# Approximate values from a learned model for materials that may not exist

Calculations on Fm-3m Rb2O(110) on F-43m ZnTe(100) with ML-r2SCAN+rVV10 with HSE06 band edges yield a VBO (Rb2O relative to ZnTe) of -0.20 eV.
Calculations on Cmcm ZrSi2 (010) on top of R-3m Sb2Te2Se (0001) with ML-r2SCAN+rVV10 with HSE06 band edges (remark: this method failed a lab check) yield an n-type Schottky barrier height of -0.38 eV.
Calculations on tetragonal AgAlSe2(0 0 1) (P-4m2, no. 115) with ML-r2SCAN+rVV10 yield a specific surface energy of 0.46 J m-2.
Calculations on (SnO2)0.81(Ga2O3)0.137(Nb2O5)0.054 glass with ML-r2SCAN+rVV10 (remark: a learned potential made the glass) yield an E_form of -1.90 eV per atom.
With ML-r2SCAN, we obtain for Y2NiIn2 (Amm2) a Drude plasma energy ħΩ_p of 3.58 eV.
With ML-r2SCAN, we obtain for monoclinic Cu3Mn (C2/m, no. 12) a Drude plasma energy ħΩ_p of 5.70 eV.
With ML-r2SCAN+rVV10, we obtain for monoclinic Cs2RbTl4SbBr10 (C2, no. 5) an electron band mass of 0.79 m_e.
Calculations on EuTiCdCuSb2Te2 (P1) with ML-r2SCAN+rVV10 yield a bulk modulus K of 48.2 GPa.
With ML-r2SCAN, we obtain for monoclinic Y6Hf8Mo2Os6C19(3 1 -1) (C2/m, no. 12) a specific surface energy of 1.73 J m-2.
With ML-r2SCAN+rVV10, we obtain for R-3m MgB9N (0001) covered by P-3m1 ZrS2 (0001) (remark: this method failed a lab check) a work of separation of 0.89 J m-2.
Calculations on Fd-3m YPt2 (111) covered by P63/mmc Ta2AlC (0001) with ML-r2SCAN+rVV10 (remark: this method failed a lab check) yield a work of separation of 4.57 J m-2.
With ML-HSE06, we obtain for orthorhombic Cs2ZnBr4 (Pnma, no. 62) a predicted energy gap of 5.16 eV.
With ML-r2SCAN, we obtain for tetragonal La2MgSnC (P4/mmm, no. 123) a bulk modulus K of 69 GPa.
With ML-RPBE, we obtain for tetragonal Ca2CuAuN(1 0 2) (P4/mmm, no. 123) a H adsorption energy (RPBE) of -0.58 eV.
With ML-r2SCAN+rVV10, we obtain for orthorhombic Sr2IrC (Immm, no. 71) a formation energy per atom of -0.27 eV per atom.
Calculations on monoclinic YMgS2Br (C2/m, no. 12) with ML-r2SCAN yield an effective mass (holes) of 1.23 m_e.
With ML-r2SCAN+rVV10, we obtain for amorphous Ge38Te58Se4 (remark: a learned potential made the glass) a Young's modulus of 23.8 GPa.
Calculations on tetragonal HfNi12Pb3(0 0 1) (P4/mmm, no. 123) with ML-RPBE yield a H adsorption energy (RPBE) of -0.44 eV.
With ML-r2SCAN+rVV10 with HSE06 band edges, we obtain for the I-42m Cu2HgGeS4 (110)/I-42d CuGaSe2 (110) heterointerface a VBO (Cu2HgGeS4 relative to CuGaSe2) of -0.32 eV.
Calculations on LaGa2 on GaN(000-1) with ML-r2SCAN yield an interface energy E_int of 1.12 J m-2.
Calculations on Mg2IBr3 (P-3m1) with ML-HSE06 yield a predicted energy gap of 4.94 eV.
Calculations on tetragonal LiSiC2(0 0 1) (I41/a, no. 88) (from the bulk band edges) with ML-r2SCAN yield an ionization potential of 4.82 eV.
With ML-r2SCAN, we obtain for orthorhombic La3Pr4BiSe3S9 (Pnma, no. 62) a r2SCAN-calculated ε_inf of 8.2.
Calculations on orthorhombic Sm3Cd2Ni4Sb2As4 (Pmmm, no. 47) with ML-PBEsol yield a room-temperature resistivity of 36.9 uOhm cm.